Calculated results with some random noise added

Calculations on Cl on C's site in 3C-SiC (F-43m) with approximate hybrid DFT (HSE06) yield a (2+/+) thermodynamic transition level above the valence band edge of 2.09 eV.